β-Al0.25Ga1.75O3/β-Al0.75In0.5Ga0.75O3 on β-Al0.5Ga1.5O3(010) by an ML model of a dielectric-dependent hybrid with spin–orbit coupling (remark: this method failed a lab check) → ΔE_c (β-Al0.75In0.5Ga0.75O3 relative to β-Al0.25Ga1.75O3) -0.36 eV
PbSn0.5Ti0.5O3/NaSbO3 heterojunction, (001) orientation, at the in-plane lattice constant of CaZr0.5Ge0.5O3 by an ML model of a dielectric-dependent hybrid with spin–orbit coupling (remark: this method failed a lab check) → ΔE_c (NaSbO3 relative to PbSn0.5Ti0.5O3) -1.36 eV
KTaO3/Ba0.5Ca0.5Zr0.25Hf0.75O3 heterojunction, (001) orientation, at the in-plane lattice constant of Ba0.5Pb0.5SnO3 by an ML model of a dielectric-dependent hybrid with spin–orbit coupling (remark: this method failed a lab check) → ΔE_c (Ba0.5Ca0.5Zr0.25Hf0.75O3 relative to KTaO3) 1.93 eV
KTaO3/YIn0.75Lu0.25O3 on SrTiO3(001) by an ML model of a dielectric-dependent hybrid with spin–orbit coupling (remark: this method failed a lab check) → ΔE_c (YIn0.75Lu0.25O3 relative to KTaO3) 1.87 eV